1. AlAs₀.₃₁₂₅P₀.₆₈₇₅/AlAs₀.₁₂₅P₀.₈₇₅ heterojunction, coherently strained to (001)-oriented Al₀.₃₁₂₅Ga₀.₆₈₇₅P: ML-HSE06 + spin-orbit coupling (remark: this method failed a lab check) hole barrier from the first layer into the second 0.2 eV
2. In₀.₈₇₅Al₀.₁₂₅As₀.₅₆₂₅P₀.₄₃₇₅/In₀.₈₁₂₅Al₀.₁₈₇₅As heterojunction, coherently strained to (001)-oriented InP: ML-HSE06 + spin-orbit coupling (remark: this method failed a lab check) hole barrier from the first layer into the second -0.2 eV
3. Hg₀.₀₆₂₅Cd₀.₉₃₇₅S₀.₇₅Te₀.₂₅/AlAs₀.₀₆₂₅Sb₀.₉₃₇₅ heterojunction, coherently strained to (001)-oriented InAs₀.₉₃₇₅Sb₀.₀₆₂₅: ML-HSE06 + spin-orbit coupling (remark: this method failed a lab check) hole barrier from the first layer into the second -0.9 eV
4. Ge/AlAs₀.₅P₀.₅ heterojunction, coherently strained to (001)-oriented GaAs: ML-HSE06 + spin-orbit coupling (remark: this method failed a lab check) hole barrier from the first layer into the second 1.4 eV
5. ZnO/In₀.₁₂₅Ga₀.₈₇₅N heterojunction, coherently strained to (10−10)-oriented GaN: ML-HSE06 + spin-orbit coupling (remark: this method failed a lab check) hole barrier from the first layer into the second -0.1 eV
6. Al₀.₂₅Ga₀.₇₅P/Ge heterojunction, coherently strained to (110)-oriented GaAs: ML-HSE06 + spin-orbit coupling (remark: this method failed a lab check) hole barrier from the first layer into the second -1.1 eV
7. Si₀.₂₈₁₂₅Ge₀.₇₁₈₇₅/Ge heterojunction, coherently strained to (001)-oriented InP: ML-HSE06 + spin-orbit coupling (remark: this method failed a lab check) hole barrier from the first layer into the second -0.1 eV
8. ZnS/ZnS₀.₅Se₀.₅ heterojunction, coherently strained to (001)-oriented Zn₀.₆₈₇₅Mg₀.₃₁₂₅S: ML-HSE06 + spin-orbit coupling (remark: this method failed a lab check) hole barrier from the first layer into the second -0.4 eV
9. In₀.₅₆₂₅Al₀.₄₃₇₅P/GaAs₀.₈₇₅Sb₀.₁₂₅ heterojunction, coherently strained to (001)-oriented In₀.₈₁₂₅Ga₀.₁₈₇₅P: ML-HSE06 + spin-orbit coupling (remark: this method failed a lab check) hole barrier from the first layer into the second -0.8 eV
10. Al0.5Ga0.5As/Al0.9375Ga0.0625As0.9375P0.0625 on GaAs(001): ML-HSE06 + spin-orbit coupling (remark: this method failed a lab check) hole barrier from the first layer into the second 0.3 eV
11. In0.5Ga0.5As/Cd0.5Mg0.5S0.4375Se0.5625 on In0.375Al0.625As(001): ML-HSE06 + spin-orbit coupling (remark: this method failed a lab check) hole barrier from the first layer into the second 1.5 eV
12. Ge0.875Sn0.125/Al0.1875Ga0.8125As0.875P0.125 on Si0.15625Ge0.84375(001): ML-HSE06 + spin-orbit coupling (remark: this method failed a lab check) hole barrier from the first layer into the second 1.0 eV
13. Si0.28125Ge0.71875/Si0.75Ge0.25 on Si(001): ML-HSE06 + spin-orbit coupling (remark: this method failed a lab check) hole barrier from the first layer into the second 0.5 eV
14. Zn₀.₅₆₂₅Cd₀.₄₃₇₅Se/CdSe heterojunction, coherently strained to (001)-oriented CdTe: ML-HSE06 + spin-orbit coupling (remark: this method failed a lab check) hole barrier from the first layer into the second 0.2 eV
15. InP/Al₀.₇₅Ga₀.₂₅As heterojunction, coherently strained to (001)-oriented GaAs: ML-HSE06 + spin-orbit coupling (remark: this method failed a lab check) hole barrier from the first layer into the second 0.1 eV
16. Hg0.1875Zn0.8125Se/AlAs0.9375P0.0625 on GaAs(001): ML-HSE06 + spin-orbit coupling (remark: this method failed a lab check) hole barrier from the first layer into the second -0.1 eV
17. Al₀.₉₃₇₅Ga₀.₀₆₂₅As/In₀.₅Ga₀.₅As₀.₉₃₇₅P₀.₀₆₂₅ heterojunction, coherently strained to (001)-oriented GaAs: ML-HSE06 + spin-orbit coupling (remark: this method failed a lab check) hole barrier from the first layer into the second -0.7 eV
18. AlSb/MgTe heterojunction, coherently strained to (001)-oriented GaSb: ML-HSE06 + spin-orbit coupling (remark: this method failed a lab check) hole barrier from the first layer into the second 1.2 eV
19. GaAs/Zn₀.₃₁₂₅Cd₀.₆₈₇₅S₀.₉₃₇₅Se₀.₀₆₂₅ heterojunction, coherently strained to (110)-oriented Si₀.₂₅Ge₀.₇₅: ML-HSE06 + spin-orbit coupling (remark: this method failed a lab check) hole barrier from the first layer into the second 1.4 eV
20. InAs₀.₆₂₅P₀.₃₇₅/MgS₀.₅Se₀.₅ heterojunction, coherently strained to (110)-oriented GaAs₀.₈₁₂₅Sb₀.₁₈₇₅: ML-HSE06 + spin-orbit coupling (remark: this method failed a lab check) hole barrier from the first layer into the second 2.2 eV
21. Zn₀.₈₇₅Mg₀.₁₂₅S₀.₀₆₂₅Se₀.₉₃₇₅/In₀.₁₂₅Al₀.₈₇₅As heterojunction, coherently strained to (110)-oriented Ge: ML-HSE06 + spin-orbit coupling (remark: this method failed a lab check) hole barrier from the first layer into the second -0.8 eV
22. Al₀.₁₈₇₅Ga₀.₈₁₂₅N/In₀.₁₈₇₅Ga₀.₈₁₂₅N heterojunction, coherently strained to (0001)-oriented AlN: ML-HSE06 + spin-orbit coupling (remark: this method failed a lab check) hole barrier from the first layer into the second -0.5 eV
23. InAs₀.₉₃₇₅P₀.₀₆₂₅/In₀.₅₆₂₅Al₀.₁₂₅Ga₀.₃₁₂₅As heterojunction, coherently strained to (001)-oriented In₀.₃₇₅Al₀.₆₂₅As: ML-HSE06 + spin-orbit coupling (remark: this method failed a lab check) hole barrier from the first layer into the second 0.2 eV
24. Zn₀.₀₆₂₅Cd₀.₉₃₇₅Te/Zn₀.₃₇₅Mg₀.₆₂₅Te heterojunction, coherently strained to (001)-oriented CdTe: ML-HSE06 + spin-orbit coupling (remark: this method failed a lab check) hole barrier from the first layer into the second 0.3 eV
25. Zn₀.₃₇₅Mg₀.₆₂₅Se/GaAs₀.₈₇₅P₀.₁₂₅ heterojunction, coherently strained to (001)-oriented GaAs: ML-HSE06 + spin-orbit coupling (remark: this method failed a lab check) hole barrier from the first layer into the second -1.4 eV
26. InP/Zn0.5Mg0.5Se on InAs0.75P0.25(001): ML-HSE06 + spin-orbit coupling (remark: this method failed a lab check) hole barrier from the first layer into the second 0.7 eV
27. InP/Al₀.₆₈₇₅Ga₀.₃₁₂₅P heterojunction, coherently strained to (001)-oriented AlAs₀.₃₇₅Sb₀.₆₂₅: ML-HSE06 + spin-orbit coupling (remark: this method failed a lab check) hole barrier from the first layer into the second -0.1 eV
28. InAs/In₀.₈₁₂₅Ga₀.₁₈₇₅As₀.₇₅P₀.₂₅ heterojunction, coherently strained to (001)-oriented InAs: ML-HSE06 + spin-orbit coupling (remark: this method failed a lab check) hole barrier from the first layer into the second 0.0 eV
29. In0.1875Ga0.8125P/Al0.9375Ga0.0625As0.5P0.375Sb0.125 on Al0.125Ga0.875P(001): ML-HSE06 + spin-orbit coupling (remark: this method failed a lab check) hole barrier from the first layer into the second -0.2 eV
30. AlP/Al₀.₆₈₇₅Ga₀.₃₁₂₅P heterojunction, coherently strained to (001)-oriented GaAs: ML-HSE06 + spin-orbit coupling (remark: this method failed a lab check) hole barrier from the first layer into the second -0.2 eV
31. In₀.₁₂₅Al₀.₈₁₂₅Ga₀.₀₆₂₅As/Al₀.₆₂₅Ga₀.₃₇₅P heterojunction, coherently strained to (001)-oriented GaAs: ML-HSE06 + spin-orbit coupling (remark: this method failed a lab check) hole barrier from the first layer into the second 0.3 eV
32. ZnSe₀.₉₃₇₅Te₀.₀₆₂₅/In₀.₇₅Ga₀.₂₅As heterojunction, coherently strained to (001)-oriented InAs₀.₂₅P₀.₇₅: ML-HSE06 + spin-orbit coupling (remark: this method failed a lab check) hole barrier from the first layer into the second -0.6 eV